an ML model of a learned potential predicts that amorphous Ge32As7Ga61 has a mass density (ρ) of 4.83 g/cc.
ML-r2SCAN+rVV10 gives Cs6GaP3 [P21/m, no. 11] (at 300 K) an isotope-pure lattice thermal conductivity (LTC) of 0.46 W/(m·K).
ML-r2SCAN and r2SCAN+rVV10 predicts that C10H12S4 [P-1] has a clamped-ion dielectric permittivity ε(∞) of 3.43.
ML-r2SCAN+rVV10 predicts that monolayer SnS on Mo(111) has an unrelaxed work of adhesion of 3.86 J m⁻².
ML-r2SCAN gives Sc4SbAsTe2 [P2/m] a modulus of rigidity (G) of 45.0 GPa.
ML-r2SCAN gives the Sc3Co/a-Al2O3 interface (remark: a learned potential made the glass; this method failed a lab check) a metal gate effective work function of 3.40 eV.
ML-r2SCAN predicts that a neutral vacant vanadium site in VIn2Al8 [Immm, no. 71] (V-rich) has a formation enthalpy of 1.94 eV.
ML-r2SCAN predicts that Ag3Au on amorphous HfO2 (remark: a learned potential made the glass; this method failed a lab check) has a metal gate effective work function of 4.19 eV.
ML-r2SCAN with HSE06's shift predicts that amorphous ZnO-La2O3-TiO2 (25.3 mol% TiO2 and 14.9 mol% La2O3, balance ZnO) (remark: a learned potential made the glass; this method failed a lab check) has an estimated E_g (Tauc) of 4.12 eV.
ML-r2SCAN predicts that amorphous SiO2-In2O3-HfO2-SnO2 (22 mol% In2O3, 15.9 mol% HfO2 and 12.2 mol% SnO2, balance SiO2) (remark: a learned potential made the glass) has a static dielectric constant of 10.5.
ML-HSE06 with spin–orbit coupling gives a GaAs1−xSbx (x = 0.625)/In0.75Al0.25As0.375P0.625 heterostructure (substrate: InP(001)) (remark: this method failed a lab check) a conduction band lineup (In0.75Al0.25As0.375P0.625 measured from GaAs0.375Sb0.625) of -0.07 eV.
ML-r2SCAN predicts that amorphous Sc37Si32Ti31 oxide (remark: a learned potential made the glass) has a ΔE_form of -3.18 eV/atom.
ML-r2SCAN+rVV10 with HSE06 band edges gives MgO(100) grown on Sr3Ti2O7(001), fit 2 a valence band lineup (MgO measured from Sr3Ti2O7) of -0.44 eV.
ML-r2SCANh gives SnAs2O7 [P-62c, no. 190] an ε(0) of 6.07.
ML-r2SCAN+rVV10 with HSE06 band edges gives 1L-WS2 in contact with HfTe2 (remark: this method failed a lab check) a φ_Bn of 1.06 eV.
ML-r2SCAN predicts that a neutral vacant Be site in BaBeGe [Pnma, no. 62] (Be-rich) has a formation enthalpy of 0.63 eV.